Estimates, from a fitted model

# ML-estimated total thermal conductivity [W m⁻¹ K⁻¹]; ML-estimated Debye temperature [kelvins]; ML-estimated volume per atom [Å³]
Na0.4Li0.6SbTe2, 0.64 173 29
GdMn$_{6}$B$_{3}$O$_{12}$, 2.28 474 11.1
FeNbF7, 1.45 262 14.4
sodium mercury aluminum telluride NaHg$_{2}$AlTe$_{4}$, 0.459 135 32
tin palladium phosphide Sn$_{3}$PdP$_{4}$, 11.2 288 21
lithium aluminum sulfide LiAlS$_{2}$, 10.4 420 19.7
magnesium copper selenide MgCuSe$_{2}$ (Pnma), 3.29 230 22
copper aluminum selenide Cu$_{1.37}$Al$_{0.9}$Se$_{1.63}$, 1.79 270 19.8
NdSnSbSe$_{4}$, 0.65 203 27
Cu$_{2}$Hg$_{7}$As$_{4}$I$_{6}$ (Pa$\bar{3}$), 0.467 131 29
Ho-Ga-Cu compound Ho$_{6}$Ga$_{2}$Cu, 3.59 228 25
GdH$_{5}$Se$_{2}$S$_{8}$, 1.25 203 19.0
K3Ho3Ge2O10, 2.36 384 15.2
Ca4YSc3S10, 1.79 368 22
gadolinium indium oxide Gd$_{3}$In$_{5}$O$_{12}$, 5.8 414 13.7
strontium erbium tantalum oxide Sr$_{3}$Er$_{2}$Ta$_{2}$O$_{11}$, 2.17 420 14.0